Surrogate-model predictions

formula & space group & system & method & remark & result \\
\hline
α-quartz SiO2 & P3221, #154 & Si-site C complexed with Si-site Sc (C_Si–Sc_Si) & surrogate hybrid DFT (HSE06) & shallow levels aren't counted & transition level below conduction band (+1/0) 7.09 eV \\
AlN & - & vacant N site complexed with the Cl interstitial (Va_N–Cl_i) & ML-hybrid DFT (HSE06) & shallow levels aren't counted & transition level below conduction band (-1/-2) 0.49 eV \\
monoclinic HfO2 & P21/c, #14 & Hf-site Re complexed with Hf-site W (Re_Hf–W_Hf) & estimated hybrid DFT (HSE06) & shallow levels aren't counted & transition level below conduction band (+3/+2) 3.1 eV \\
h-BN & P63/mmc & Be on B's site next to interstitial F & ML-hybrid DFT (HSE06) & shallow levels aren't counted & transition level below conduction band (0/-2) 2.85 eV \\
corundum (Al2O3) & - & O-site Si complexed with the Co interstitial (Si_O–Co_i) & ML-predicted hybrid DFT (HSE06) & shallow levels aren't counted & transition level below conduction band (+5/+4) 6.49 eV \\
cubic Y2O3 & Ia-3 & interstitial H next to interstitial Na & surrogate hybrid DFT (HSE06) & shallow levels aren't counted & transition level below conduction band (+2/0) 2.49 eV \\